Estimates, from a fitted model

Columns: ML-estimated characteristic Debye temperature [K]; ML-estimated bulk modulus [GPa]; ML-estimated enthalpy of formation from the elements [eV per atom]; ML-estimated shear modulus μ [GPa]; ML-estimated thermal conductivity [W/(m K)]
P6/mmm Sr₂NiMg₃ is 251, 30.9, -0.11, 15.7, 27.2
SrNi2Sb2 is 233, 62, -0.58, 27.2, 21.7
Pnma ScAlPd is 314, 116, -0.9, 39.4, 22.7
Ti3Re2Si3 is 452, 197, -0.74, 118, 10.6
Ca₂LiGaGe₂ is 340, 51, -0.58, 38.7, 2.00
Immm Ni₄Sb₄Cl₃ is 229, 51, -0.51, 25.0, 19.4
MgZnGe is 373, 62, -0.24, 41.2, 6.6
LaAg₂ is 171, 60, -0.27, 16.4, 21.6
PrZn2Ga2 is 335, 76, -0.53, 49.0, 32.0
TaF₁.₆H₀.₄ is 265, 81, -1.9, 34.5, 2.56
NaFe₂Mo₃N₁₂ is 408, 83, -0.05, 37.9, 8.7
ErAl₁₀Fe₂ is 497, 114, -0.32, 71, 6.8
TaMo₈ is 430, 258, -0.08, 128, 115
Rb2P2Ni is 198, 25.4, -0.56, 12.4, 1.59
P3̄m1 BaSn₂Sb₂ is 199, 41.4, -0.52, 23.0, 1.61
Gd₀.₉₈Ho₀.₀₂Ru₂Si₂ is 350, 135, -0.9, 78, 25.0
MgTi3AlOsPd5 is 292, 168, -0.61, 53, 11.2
ZrAl9Fe2 is 537, 120, -0.36, 78, 6.2
BaAg₂SnO₄ is 241, 76, -1.5, 24.7, 1.63
NiIr₃ is 383, 306, 0.00, 162, 72
SeNi₄P₂ is 370, 152, -0.50, 60, 14.6
Nb4.77Te3.92Se0.08 is 256, 84, -0.46, 42.6, 4.38
Hf₀.₉₉Al₀.₀₁CoSb is 343, 144, -0.72, 85, 12.2
MgBeSi₂P₄ is 534, 90, -0.48, 49.1, 20.6